TlPbCuSiO4 (Pm); ML-r²SCAN+U; estimated energy gap 2.1 eV
Hg4RuCl2O4 (I222), (001) surface plane; ML-DFT (r2SCAN); surface energy σ 0.2 J m-2
LiSrC3O3N3 (C2/c); ML-hybrid DFT (HSE06); estimated energy gap 5.8 eV
BaAs2Se4 (P2_1/c); ML-hybrid DFT (HSE06); estimated energy gap 1.8 eV